Estimates for ideal, clean interfaces

Fm-3m Al(110) on Cc Cu2GeSe3(010) by ML-estimated r2SCAN+rVV10 (remark: this method failed a lab check: work of separation) -> work of separation 1.3 J/m²
P63/mmc Ti2AlN(0001) on R-3c Ni3C(11-23) by ML-estimated r2SCAN+rVV10 -> work of separation 6.1 J/m²
hexagonal YB2(10-11)/tetragonal K2UO4(001) interface by ML-estimated r2SCAN+rVV10 (remark: this method failed a lab check: work of separation) -> work of separation 0.7 J/m²
monoclinic Pd7Se2(100)/413 MAX phase AlTi4N3(0001) interface by ML-estimated r2SCAN+rVV10 -> work of separation 4.4 J/m²
orthorhombic Pt2Ge3(100)/hexagonal CdS(10-10) interface by ML-estimated r2SCAN+rVV10 (remark: this method failed a lab check: work of separation) -> work of separation 1.1 J/m²
cubic NbO(100)/cubic Ge(110) interface by ML-estimated r2SCAN+rVV10 (remark: this method failed a lab check: work of separation) -> work of separation 3 J/m²
hexagonal Ti2AlC(0001)/hexagonal Be(10-11) interface by ML-estimated r2SCAN+rVV10 -> work of separation 4.2 J/m²
body-centered cubic K(110)/hexagonal HfB2(10-11) interface by ML-estimated r2SCAN+rVV10 -> work of separation 1 J/m²
monoclinic Nb6C5(11-1)/B1 TbTe(100) interface by ML-estimated r2SCAN+rVV10 -> work of separation 1.7 J/m²
orthorhombic perovskite SrNbO3(101)/orthorhombic Ir2Si(100) interface by ML-estimated r2SCAN+rVV10 -> work of separation 3.3 J/m²
CrB-type NiB(010)/tetragonal LuPO4(110) interface by ML-estimated r2SCAN+rVV10 (remark: this method failed a lab check: work of separation) -> work of separation 0.5 J/m²
CrB-type TaB(010)/tetragonal YPO4(100) interface by ML-estimated r2SCAN+rVV10 (remark: this method failed a lab check: work of separation) -> work of separation 1.8 J/m²
I4/mmm TiAl3(001) on F-43m AlSb(100) by ML-estimated r2SCAN+rVV10 (remark: this method failed a lab check: work of separation) -> work of separation 2.2 J/m²
face-centered cubic Pd(100)/rhombohedral Ti2O3(11-20) interface by ML-estimated r2SCAN+rVV10 -> work of separation 2.5 J/m²
face-centered cubic Au(111)/tetragonal Ti3Ge(101) interface by ML-estimated r2SCAN+rVV10 -> work of separation 3.4 J/m²
tetragonal Pt3Ge(211)/CrSi2-type NbGe2(10-11) interface by ML-estimated r2SCAN+rVV10 -> work of separation 3.2 J/m²
Co2Si-type Ni2Ge(001)/tetragonal Ba4As2O(001) interface by ML-estimated r2SCAN+rVV10 (remark: this method failed a lab check: work of separation) -> work of separation 1.7 J/m²
C2/m CoGe(001) on Pm-3m SrMg(111) by ML-estimated r2SCAN+rVV10 -> work of separation 2.6 J/m²
P4/nmm LaCuOSe(102) on Cmcm Sr3Sn2O7(100) by ML-estimated r2SCAN+rVV10 -> work of separation 1.1 J/m²
α-GaF3(10-14)/orthorhombic SrZrO3(001) interface by ML-estimated r2SCAN+rVV10 -> work of separation 1.9 J/m²
Fm-3m MgS(100) on Pm-3m SrMnO3(100) by ML-estimated r2SCAN+rVV10 -> work of separation 1.9 J/m²
cubic TiN(100)/cotunnite-type BaH2(001) interface by ML-estimated r2SCAN+rVV10 (remark: this method failed a lab check: work of separation) -> work of separation 0.8 J/m²
cubic Ge(110)/SiO2(100) [P4_12_12] interface by ML-estimated r2SCAN+rVV10 -> work of separation 2 J/m²
I4/mcm Mo2B(101) on Pm-3m ErMg(111) by ML-estimated r2SCAN+rVV10 -> work of separation 3.4 J/m²
cubic ScS(100)/orthorhombic BiInO3(110) interface by ML-estimated r2SCAN+rVV10 (remark: this method failed a lab check: work of separation) -> work of separation 1 J/m²
L12 NbRh3(110)/cubic ZrMo2(110) interface by ML-estimated r2SCAN+rVV10 -> work of separation 5.8 J/m²
Ca(111)/LiNbO3(11−20) by ML-estimated r2SCAN+rVV10 (remark: this method failed a lab check: a work of adhesion's change between two substrates) -> work of separation 1.9 J/m²
Pm-3m NbRh3(110) on P6/mmm NbAu2(10-10) by ML-estimated r2SCAN+rVV10 -> work of separation 5 J/m²
wolframite-type InNbO4(110)/cubic C(110) interface by ML-estimated r2SCAN+rVV10 -> work of separation 1.4 J/m²
hexagonal NiSb(10-11)/hexagonal ZnS(10-10) [4H polytype] interface by ML-estimated r2SCAN+rVV10 (remark: this method failed a lab check: work of separation) -> work of separation 1.4 J/m²
hexagonal Nb5N6(0001)/rhombohedral KNdTe2(0001) interface by ML-estimated r2SCAN+rVV10 (remark: this method failed a lab check: work of separation) -> work of separation 1 J/m²
orthorhombic Ir2Si(010)/B2 ThTe(110) interface by ML-estimated r2SCAN+rVV10 -> work of separation 3.2 J/m²